Surrogate-model predictions

According to surrogate r2SCAN+rVV10, the Fm-3m Cu (111)/I4/mcm Mo5Si3 (110) interface has a work of separation (WoS) of 3.5 J/m^2.

At the surrogate r2SCAN+rVV10 level, the P63/mmc Mg (10-10)/P-31m Ta2N (0001) interface shows a work of separation (WoS) of 3.16 J/m^2.

According to surrogate r2SCAN+rVV10, a film of Ce (001) on Ti-terminated Ti2GaC (0001) (remark: this method has passed no lab check, and failed one on pairs that react) has an interfacial cleavage energy of 2.97 J/m^2.

According to surrogate r2SCAN+rVV10, the P42/mnm CrO2 (101)/R-3m Ti5Al2C3 (0001) interface has a work of separation (WoS) of 5.27 J/m^2.

According to surrogate r2SCAN+rVV10, the Pnma Ru2Si (001)/Fm-3m Rh (110) interface has a work of separation (WoS) of 4.52 J/m^2.

According to surrogate r2SCAN+rVV10, the Im-3m Na (110)/P63/mmc InGaO3 (11-20) interface (remark: this method failed a lab check: work of separation) has a work of separation (WoS) of 2.11 J/m^2.

At the surrogate r2SCAN+rVV10 level, the P-3m1 Co2AlSi2 (0001)/Ccce AuSn4 (001) interface shows a work of separation (WoS) of 1.69 J/m^2.

According to surrogate r2SCAN+rVV10, the Im-3m Nb (100)/Pnma LaBO3 (101) interface (remark: this method failed a lab check: work of separation) has a work of separation (WoS) of 1.33 J/m^2.

According to surrogate r2SCAN+rVV10, the Pm-3m SrZrO3 (100)/Fm-3m KBr (100) interface has a work of separation (WoS) of 0.45 J/m^2.

At the surrogate r2SCAN+rVV10 level, the Pm-3m YPd3 (100)/P4/mbm Ta3B2 (100) interface shows a work of separation (WoS) of 4.25 J/m^2.

At the surrogate r2SCAN+rVV10 level, Fd-3m TiW(111) [bcc (111)] on Fm-3m YB12(100) shows a work of separation (WoS) of 4.59 J/m^2.

At the surrogate r2SCAN+rVV10 level, the Fm-3m PaN (111)/Cmcm TiSi2 (001) interface shows a work of separation (WoS) of 3.17 J/m^2.

At the surrogate r2SCAN+rVV10 level, Pb(111) on Ta2Si(112) (CuAl2 structure) (remark: this method has passed no lab check, and failed one on pairs that react) shows an interfacial cleavage energy of 2 J/m^2.

At the surrogate r2SCAN+rVV10 level, the P63/mmc Zn (10-10)/Pmmm KAuO2 (001) interface (remark: this method failed a lab check: work of separation) shows a work of separation (WoS) of 0.34 J/m^2.

At the surrogate r2SCAN+rVV10 level, P-3m1 MgBr2(0001) on I-42d CuGaSe2(110) shows a work of separation (WoS) of 0.16 J/m^2.

At the surrogate r2SCAN+rVV10 level, a film of Fe (110) on WO2 (100) (remark: this method has passed no lab check, and failed one on pairs that react) shows an interfacial cleavage energy of 2.57 J/m^2.

According to surrogate r2SCAN+rVV10, the P6/mmm HfB2 (0001)/P-4m2 HgCdTe2 (100) [zincblende (110)] interface (remark: this method failed a lab check: work of separation) has a work of separation (WoS) of 2.52 J/m^2.

According to surrogate r2SCAN+rVV10, a film of Co (0001) on TiO2-terminated BaTiO3 (001) (remark: this method failed a lab check: a work of adhesion's change between two substrates) has an interfacial cleavage energy of 1.76 J/m^2.

At the surrogate r2SCAN+rVV10 level, the I4/mcm Ta2Ni (110)/R-3c CaCO3 (0001) interface (remark: this method failed a lab check: work of separation) shows a work of separation (WoS) of 1.4 J/m^2.

At the surrogate r2SCAN+rVV10 level, the Cmcm Pd3Te2 (021)/F-43m BAs (111)B interface (remark: this method failed a lab check: work of separation) shows a work of separation (WoS) of 1.95 J/m^2.

At the surrogate r2SCAN+rVV10 level, the Cmcm ZrGe2 (021)/Fm-3m Co2FeSi (110) interface shows a work of separation (WoS) of 2.9 J/m^2.

At the surrogate r2SCAN+rVV10 level, the Fm-3m HgF2 (110)/I4/mmm K2HgO2 (001) interface shows a work of separation (WoS) of 0.69 J/m^2.

According to surrogate r2SCAN+rVV10, the Fm-3m Co2FeAl (100)/I4/mmm Sr3Ti2O7 (001) interface (remark: this method failed a lab check: work of separation) has a work of separation (WoS) of 0.86 J/m^2.

At the surrogate r2SCAN+rVV10 level, the Pm-3m TiIr3 (111)/Pnnm RuAs2 (001) interface (remark: this method failed a lab check: work of separation) shows a work of separation (WoS) of 3.51 J/m^2.

At the surrogate r2SCAN+rVV10 level, the P3121 IrGe4 (10-11)/Pm-3m CsBr (100) interface (remark: this method failed a lab check: work of separation) shows a work of separation (WoS) of 0.27 J/m^2.

At the surrogate r2SCAN+rVV10 level, the P6/mmm ScB2 (10-11)/I4/m Nb5Se4 (110) interface shows a work of separation (WoS) of 1.76 J/m^2.

At the surrogate r2SCAN+rVV10 level, I4/m Zr5Te4(110) on P63/mmc TiSe(10-10) shows a work of separation (WoS) of 0.6 J/m^2.

According to surrogate r2SCAN+rVV10, P63/mmc MnTe(10-10) on P21/c TaON(11-1) has a work of separation (WoS) of 0.48 J/m^2.

At the surrogate r2SCAN+rVV10 level, the Fm-3m Pb (100)/R-3m Pt3Te4 (0001) interface shows a work of separation (WoS) of 0.68 J/m^2.

According to surrogate r2SCAN+rVV10, the Pm-3m ZrRu (110)/P63/mmc MoS2 (0001) interface (remark: this method failed a lab check: work of separation) has a work of separation (WoS) of 1.59 J/m^2.

At the surrogate r2SCAN+rVV10 level, V(110) on LaGaO3(120) (orthorhombic perovskite structure) (remark: this method failed a lab check: a work of adhesion's change between two substrates) shows an interfacial cleavage energy of 2.76 J/m^2.

At the surrogate r2SCAN+rVV10 level, the Pm-3n W (110)/P-62m TaN (10-11) interface shows a work of separation (WoS) of 4.44 J/m^2.